Machine-learning estimates, not calculations

Crystal & Functional & Remark & Work of separation [J/m2] \\
\hline
Pb (111)/NaF (001) interface & surrogate r2SCAN+rVV10 & this method failed a lab check: a work of adhesion's change between two substrates & 0.24 \\
I4/mmm Bi$_{2}$O$_{2}$Se (103) with an I4/mmm In (110) overlayer & surrogate r2SCAN+rVV10 & this method failed a lab check: work of separation & 0.65 \\
Fm$\bar{3}$m ZrN (100) with a Ccce AuSn$_{4}$ (010) overlayer & surrogate r2SCAN+rVV10 & - & 1.47 \\
Pnma Sr$_{2}$Sn (100) with a Pnma SrCaSn (100) overlayer & surrogate r2SCAN+rVV10 & - & 1.44 \\
Fm-3m TiN(100) on Pnma CoB(001) & surrogate r2SCAN+rVV10 & - & 2.68 \\
P2$_{1}$/c ZrO$_{2}$ (11$\bar{1}$) with a Fm$\bar{3}$m VN (100) overlayer & surrogate r2SCAN+rVV10 & this method failed a lab check: work of separation & 1.59 \\
Pm-3m TmTl(111) on P63/m Ca5P3O12F(0001) & surrogate r2SCAN+rVV10 & this method failed a lab check: work of separation & 1.35 \\
CuPd (110)/MoO$_{2}$ (100) interface & surrogate r2SCAN+rVV10 & this method has passed no lab check, and failed one on pairs that react & 1.63 \\
P6$_{3}$mc KSnAs (10$\bar{1}$0) with a Fm$\bar{3}$m ErAs (100) overlayer & surrogate r2SCAN+rVV10 & this method failed a lab check: work of separation & 0.74 \\
Pnnm Ti$_{2}$Se (010) with a Pbam Ru$_{5}$Si$_{3}$ (010) overlayer & surrogate r2SCAN+rVV10 & - & 4.13 \\
I4$_{1}$/amd TbPO$_{4}$ (100) with an I4$_{1}$/amd ScPO$_{4}$ (100) overlayer & surrogate r2SCAN+rVV10 & - & 1.82 \\
I4/mmm Bi$_{2}$O$_{2}$Se (112) with a Fd$\bar{3}$m Ge (111) overlayer & surrogate r2SCAN+rVV10 & - & 0.97 \\
Pnma MoO3(100) on Cmc21 Ca3Ti2O7(100) & surrogate r2SCAN+rVV10 & - & 0.64 \\
P4/mbm Hf$_{3}$Ge$_{2}$ (100) with a Fm$\bar{3}$m ScB$_{12}$ (100) overlayer & surrogate r2SCAN+rVV10 & - & 4.36 \\
La (001)/WO$_{2}$ (111) interface & surrogate r2SCAN+rVV10 & this method has passed no lab check, and failed one on pairs that react & 2.42 \\
I41/amd YSi2(001) on Pm-3n V3Sn(100) & surrogate r2SCAN+rVV10 & - & 2.94 \\
R$\bar{3}$m MoB$_{2}$ (10$\bar{1}$4) with a Fd$\bar{3}$m Pd$_{13}$Te$_{3}$ (111) overlayer & surrogate r2SCAN+rVV10 & - & 3.1 \\
R$\bar{3}$m B$_{6}$O (0001) with a R$\bar{3}$m CaCN$_{2}$ (01$\bar{1}$2) overlayer & surrogate r2SCAN+rVV10 & - & 1.3 \\
Im-3m Ir3Ge7(110) on P-3m1 Zr5Te6(10-11) & surrogate r2SCAN+rVV10 & - & 1.53 \\
P2$_{1}$/c LaTaO$_{4}$ (100) with a P2$_{1}$/c Pb$_{2}$O$_{3}$ (100) overlayer & surrogate r2SCAN+rVV10 & - & 1.53 \\
Fd-3m YIr2(111) on P6/mmm HfB2(0001) & surrogate r2SCAN+rVV10 & - & 5.31 \\
Ir (111)/YPO$_{4}$ (100) interface & surrogate r2SCAN+rVV10 & this method failed a lab check: a work of adhesion's change between two substrates & 0.84 \\
Pm$\bar{3}$m ScPt (111) with a P6$_{3}$/mmc Ti$_{2}$AlC (0001) overlayer & surrogate r2SCAN+rVV10 & - & 3.73 \\
Fm$\bar{3}$m BaS (100) with a P4$_{2}$/mnm MgSb$_{2}$O$_{6}$ (100) overlayer & surrogate r2SCAN+rVV10 & - & 0.91 \\
Fm$\bar{3}$m NaCl (110) with a Fm$\bar{3}$m VN (100) overlayer & surrogate r2SCAN+rVV10 & this method failed a lab check: work of separation & 0.35 \\
I4/mmm Pr$_{2}$O$_{2}$Te (103) with an Im$\bar{3}$m Na (110) overlayer & surrogate r2SCAN+rVV10 & this method failed a lab check: work of separation & 0.59 \\
P2$_{1}$/m ZrSe$_{3}$ (001) with a P4/nmm Bi$_{2}$OS$_{2}$ (001) overlayer & surrogate r2SCAN+rVV10 & - & 0.32 \\
P6$_{3}$/mmc Ta$_{4}$AlC$_{3}$ (0001) with an Im$\bar{3}$m W (111) overlayer & surrogate r2SCAN+rVV10 & - & 4.68 \\
Fm$\bar{3}$m ScN (100) with a Pm$\bar{3}$m LaPb$_{3}$ (100) overlayer & surrogate r2SCAN+rVV10 & this method failed a lab check: work of separation & 0.92 \\
Pm-3m NdHg(100) on Pmmn Ag3Sn(001) & surrogate r2SCAN+rVV10 & - & 2.05 \\
Fm$\bar{3}$m LiF (100) with a C2/m Ca$_{3}$V$_{2}$O$_{8}$ (100) overlayer & surrogate r2SCAN+rVV10 & - & 0.54 \\
Cmcm LaRh(001) on Pnma P2O5(100) & surrogate r2SCAN+rVV10 & this method failed a lab check: work of separation & 0.68 \\